# Estimates from a network trained on simulations

With ML-DFT (r2SCAN), we obtain for Sn4S3 (R-3m) a formation energy of -0.29 eV/atom. Calculations on Cs4MgBi2 (Pbca) with ML-r2SCANh yield a formation energy of -0.53 eV/atom. With ML-DFT (r2SCAN), we obtain for La2MnC3 (C2221) a formation energy of -0.23 eV/atom. With ML-DFT (r2SCAN), we obtain for TiBiS2 (Cmce) a formation energy of -1.07 eV/atom.